Task: estimate the ML-r2SCAN result for AgCdTiTaO6(10-11) (R3).
Answer: specific surface energy 1.05 J/m2

Task: estimate the ML-r2SCAN result for melt-quenched amorphous 47.3ZrO2–42.9MgO–9.9Al2O3 (mol%) (remark: a learned potential made the glass).
Answer: ε(0) 16.3

Q: What does ML-PBEsol give for Ho4Nb4AsW5C8 (I-42m) (remark: 4f levels left out)?
A: The predicted band-gap energy is 0.00 eV.

Task: estimate the ML-HSE06 result for Li4FeH2N3 (P-421m).
Answer: predicted band-gap energy 2.38 eV

Task: estimate the ML-r2SCAN with HSE06 band edges result for the GaSn2/H-terminated diamond(001) interface (remark: this method failed a lab check).
Answer: electron barrier height 4.91 eV

Q: What does ML-r2SCAN give for Y17TiGa36(10-14) (R-3m)?
A: The work function Φ is 3.68 eV.

Q: What does ML-r2SCAN give for Ca2NaI5(021) (Pm)?
A: The ionization potential (IP) is 6.53 eV.

Q: What does ML-r2SCAN+rVV10 with HSE06 band edges give for monolayer PdSe2 on Au(100) (remark: this method failed a lab check)?
A: The electron barrier height is 0.80 eV.

Task: estimate the ML-r2SCAN result for Ca3Cd3Ag2Au2Se14 (P-1).
Answer: electron effective mass m* 0.73 mₑ

Task: estimate the ML-DD-RSH-CAM result for Ca on O's site in Ba2CaZrH2O4 (P4/mmm) (remark: further charges may be stable).
Answer: acceptor level (0/-1) above Ev 4.47 eV

Q: What does ML-HSE06 give for calcium metavanadate (C2/m)?
A: The optical dielectric constant is 3.57.

Task: estimate the ML-r2SCAN+U result for InMn2O4(100) (P4_122).
Answer: ionization potential (IP) 4.74 eV